These calculated values have been blurred a little, so none is exact

approximate HSE06 run on 4H-silicon carbide, As(Si)-Ge(Si) complex finished: binding energy (positive if they attract) (Fermi level at the conduction band's bottom) = -0.44 eV
approximate HSE06 run on monoclinic hafnium dioxide, Sc(Hf)-Fᵢ complex (remark: Sc_Hf–F_i(0) can rearrange into a lower defect; the host may rearrange around Sc_Hf–F_i(0); the host may rearrange around Sc_Hf–F_i(-1); Sc_Hf–F_i can rearrange into a lower defect) finished: transition level above valence band (0/-1) = 1.01 eV
approximate HSE06 run on alpha-quartz silicon dioxide (P3₂21), B(Si)-C(Si) complex finished: transition level above valence band (0/-1) = 3.2 eV
approximate HSE06 run on diamond cubic Si (Fd-3m), P on Si's site next to Sb on Si's site finished: binding energy (positive if they attract) (between neutral defects) = 0.05 eV
approximate HSE06 run on garnet Y₃Al₅O₁₂, diffusion of interstitial nickel, doubly positive, unpaired electrons: 2 finished: migration barrier (in all three dimensions) = 0.77 eV